# A fitted model's guesses for possibly hypothetical materials (not first-principles results)

When non-crystalline Al0.19Sb0.81 is calculated with ML-r2SCAN with HSE06's shift (remark: a learned potential made the glass; this method failed a lab check), the estimated Tauc gap is 0.61 eV.
We ran ML-r2SCAN with HSE06's shift on amorphous Si64Ti32Nb4 oxide (remark: a learned potential made the glass; this method failed a lab check) and found that its estimated Tauc gap is 4.73 eV.
We ran ML-r2SCAN with HSE06's shift on non-crystalline Al0.2Ge0.29Sb0.27Se0.24 (remark: a learned potential made the glass; this method failed a lab check) and found that its estimated Tauc gap is 0.75 eV.
When amorphous Si69Sr15Ge11La5 oxynitride with 34% N is calculated with ML-r2SCAN with HSE06's shift (remark: a learned potential made the glass; this method failed a lab check), the estimated Tauc gap is 4.93 eV.
When non-crystalline silicon zirconium oxynitride (Zr/(Si+Zr) = 0.13, N/(N+O) = 0.21) is calculated with ML-r2SCAN with HSE06's shift (remark: a learned potential made the glass; this method failed a lab check), the estimated Tauc gap is 4.52 eV.
We ran ML-r2SCAN with HSE06's shift on non-crystalline Zr0.07As0.25Te0.48S0.2 (remark: a learned potential made the glass; this method failed a lab check) and found that its estimated Tauc gap is 0.81 eV.
When amorphous Si75Al16B9 oxynitride with 8% N is calculated with ML-r2SCAN with HSE06's shift (remark: a learned potential made the glass; this method failed a lab check), the estimated Tauc gap is 6.58 eV.
We ran ML-r2SCAN with HSE06's shift on amorphous Nb58Ta29Zr13 oxide (remark: a learned potential made the glass; this method failed a lab check) and found that its estimated Tauc gap is 4.27 eV.
When non-crystalline Zr0.7Mg0.3O1.7 is calculated with ML-r2SCAN with HSE06's shift (remark: a learned potential made the glass; this method failed a lab check), the estimated Tauc gap is 5.25 eV.
When non-crystalline Zr0.42Y0.4La0.18O1.71 is calculated with ML-r2SCAN with HSE06's shift (remark: a learned potential made the glass; this method failed a lab check), the estimated Tauc gap is 5.25 eV.
When non-crystalline hafnium lutetium oxynitride (Lu/(Hf+Lu) = 0.49, N/(N+O) = 0.28) is calculated with ML-r2SCAN with HSE06's shift (remark: a learned potential made the glass; this method failed a lab check), the estimated Tauc gap is 3.70 eV.
We ran ML-r2SCAN with HSE06's shift on amorphous Hf52Co26Al18Zr4 oxide (remark: a learned potential made the glass; this method failed a lab check) and found that its estimated Tauc gap is 4.44 eV.
When non-crystalline hafnium tungsten oxynitride (W/(Hf+W) = 0.26, N/(N+O) = 0.26) is calculated with ML-r2SCAN with HSE06's shift (remark: a learned potential made the glass; this method failed a lab check), the estimated Tauc gap is 3.36 eV.
We ran ML-r2SCAN with HSE06's shift on glassy Li-doped ZnO (22 cation % Li) (remark: a learned potential made the glass; this method failed a lab check) and found that its estimated Tauc gap is 2.41 eV.
We ran ML-r2SCAN with HSE06's shift on non-crystalline Ta0.6Si0.27Al0.08Zr0.05O2.26 (remark: a learned potential made the glass; this method failed a lab check) and found that its estimated Tauc gap is 4.91 eV.
We ran ML-r2SCAN with HSE06's shift on non-crystalline Ga0.29Se0.42S0.29 (remark: a learned potential made the glass; this method failed a lab check) and found that its estimated Tauc gap is 1.73 eV.